# Properties predicted by machine learning (not first-principles results)

Calculations on MnInSb (P4/nmm) with ML-r²SCAN yield a Fermi-level spin polarization magnitude of 0.6 %.

Calculations on Ir3Pd5Al (Cmmm) with ML-r²SCAN yield a Fermi-level spin polarization magnitude of 2.5 %.

Calculations on PdCoIn (Imm2) with ML-r²SCAN yield a Fermi-level spin polarization magnitude of 13.0 %.

Calculations on VCo4 (I4/m) with ML-r²SCAN yield a Fermi-level spin polarization magnitude of 56.3 %.

With ML-r²SCAN, we obtain for Ta2MnAl4Ni2Pt (R-3m) a Fermi-level spin polarization magnitude of 0.5 %.

With ML-r²SCAN+rVV10, we obtain for LuTi12Zn3Co9Cu (P1) a Fermi-level spin polarization magnitude of 12.8 %.

With ML-r²SCAN, we obtain for CaFeCo3Ge2 (Pmmm) a Fermi-level spin polarization magnitude of 1.2 %.

Calculations on Cu4AlSi (C2/m) with ML-r²SCAN yield a Fermi-level spin polarization magnitude of 3.2 %.